Estimates, from a fitted model

# ML-estimated forbidden gap [electron volts]; ML-estimated thermal conductivity [W/(m K)]; ML-estimated Young's modulus [GPa]; ML-estimated Debye temperature [K]; ML-estimated formation enthalpy [eV per atom]
Cu2.88Ag0.12GeO10P2, 3.1, 2.6, 118, 460, -1.80
Ca3In0.95Ni0.05As3, 1.1, 1.5, 70, 280, -1.07
KI0.94F0.06 (Fm-3m), 6.0, 1.7, 15.5, 130, -1.74
Ca2 H7 La1 Pd1, 1.4, 5.9, 87, 390, -0.64
I1 O1 Sm1, 4.3, 2.8, 56, 200, -2.99
In1.3Cu0.7Se2.65, 1.0, 2.5, 47.4, 200, -0.55
Tc0.02Ni0.98P2, 0.61, 12, 218, 550, -0.44
Ca1 Mg1 P2 Sr1, 2.0, 2.5, 85, 370, -1.22
Ag2SrGeSe4 (Pc), 1.4, 0.47, 39.7, 180, -0.77
Ba1.4994Ca0.2646H2.529I, 3.1, 1.4, 42.4, 210, -1.09
K2 S8 Si2 Zn3, 3.8, 1.4, 43.0, 270, -1.14
NiO0.93F0.07, 3.8, 17, 217, 580, -1.31
RhBr3, 1.5, 2.0, 35.1, 160, -0.59
Mg1 N7 Si4 Y1, 5.1, 6.5, 288, 780, -1.43
Cs1 Na3 Nd2 Te5 (Cmcm), 1.8, 0.68, 32.8, 160, -1.40
As1 Ba2 Bi1 O6, 3.0, 1.2, 82, 280, -2.28
LiGdSO5, 6.6, 2.5, 98, 420, -2.65
Cs1 Nb2 P1 S10, 1.9, 1.1, 27.2, 210, -0.83
CsCa0.98Tm0.02Br0.62I2.38, 5.4, 0.58, 18.5, 120, -1.97
Rb1 Se1, 1.9, 0.8, 19.3, 150, -1.09
Ag1 Al1 Ge3 Se8, 2.2, 0.62, 42.2, 200, -0.48
In3 Na1 P2 S10, 2.9, 1.1, 37.9, 230, -0.67
Cs2AgBi0.53Sb0.47Br6, 2.1, 0.33, 23.2, 140, -1.24
Ga2 Hg1 Te4, 1.3, 1.3, 46.5, 180, -0.38
KNaMnSe2, 2.4, 1.3, 29.9, 200, -1.21
Sb0.7Sc0.3TlTe2, 0.40, 0.59, 47.7, 160, -0.42
CuHBr2Cl, 2.3, 1.1, 18.1, 150, -0.53
Dy0.3Ho1.7O3, 5.4, 5.3, 180, 390, -3.91
O2 Sb1 Tl1, 2.3, 2.0, 37.7, 180, -1.19
Ba2 Cl1 H8 I3 N4 S2 (P21/c), 3.4, 0.8, 21.7, 180, -0.69
B6 Mg1 O13 Zn3, 6.3, 10, 235, 740, -2.59
Mn2 S7 Tl2 (Fd-3m), 1.5, 1.2, 43.5, 210, -0.50